Calculated results with some random noise added

{"compound": "HfO2", "space_group": "Pca21", "system": "Al on the Hf sublattice in the first coordination shell of Ta substituting for Hf", "method": "approximate HSE06", "remark": "some electrons of Al_Hf–Ta_Hf(-8) may be the host's own; Al_Hf–Ta_Hf(-8) may not be converged; some electrons of Ta_Hf(-5) may be the host's own; Ta_Hf(-5) may not be converged", "energy gain upon Al_Hf(-1) + Ta_Hf(-5) + 2 e⁻ → Al_Hf–Ta_Hf(-8) [eV]": 0.08}